## Y3Co7Ni2 [R-3m], (01-18) surface
ML-r2SCAN results
surface energy: 1.85 J m-2

## tetragonal Ga$_2$AsP (100) [zincblende (110)] with a rhombohedral ZrCl$_2$ (0001) overlayer, lattice match 4
ML-r²SCAN+rVV10 with HSE06 band edges results
valence band offset ΔE$_v$ (positive if lower in Ga$_2$AsP): 0.66 eV

## Ca3YAs3 [P213]
ML-r²SCAN+rVV10 results
shear modulus of elasticity: 35.2 GPa

## Sc$_6$Ni$_4$PdPt [C222, orthorhombic]
ML-r2SCAN results
heat of formation: -0.67 eV atom⁻¹

## Li$_3$TaS$_4$ [Pmna, orthorhombic]
ML-r²SCAN+rVV10 results
hole effective mass: 1.58 mₑ

## disodium dimolybdate [Pnma, orthorhombic]
ML-r2SCAN results
r2SCAN electronic dielectric constant: 3.38

## KNbTeO$_6$ [P-31c, trigonal]
ML-r2SCAN results
r2SCAN electronic dielectric constant: 3.37

## Y2MgSi8 [P4/mmm], neutral Y vacancy, Y-rich
ML-r2SCAN results
formation energy E$_f$: 2.55 eV

## ZrGe on a ZnO (000-1) substrate
ML-r2SCAN results
γ$_{int}$: -2.83 J m-2

## Hg$_2$Cd$_3$SeTe$_4$ [I-4m2, tetragonal], Te monovacancy, in the growth that favours it most
ML-r²SCAN+rVV10 with HSE06 band edges results
remark: further charges may be stable
formation energy with the Fermi level at midgap: 1.25 eV

## (01-12) BaAg$_2$Te$_2$ surface [P-3m1, trigonal], from the bulk band edges
ML-HSE06 results
VBM depth below vacuum: 4.75 eV

## hexagonal WS$_2$ (0001) contacted by cubic FeCo (110)
ML-r²SCAN+rVV10 with HSE06 band edges results
remark: this method failed a lab check
electron injection barrier: 0.69 eV

## cubic NiAl (110) on a cubic PbS (110) substrate
ML-r²SCAN+rVV10 results
remark: this method failed a lab check
interfacial work of separation: 1.09 J m-2

## Ca$_2$Sb$_2$As$_2$N [C2/m, monoclinic]
ML-r2SCAN results
bare plasma frequency ω$_{pl}$: 3.33 eV

## EuCu$_2$ [Imma, orthorhombic]
ML-r2SCAN results
estimated band-gap energy: 0.00 eV

## Pt$_2$SnS$_6$ [C2/m, monoclinic], Fe atom occupying a Sn lattice site
ML-DD-RSH-CAM results
remark: further charges may be stable
(0/-1) level relative to the valence band maximum: 0.85 eV